| Compound | Space group | Theory | ε″ (interband, 1.5 eV) |
|---|---|---|---|
| La2CuSb16 (lanthanum copper antimonide) | No. 160 | ML-DFT (r2SCAN) | 43.3 |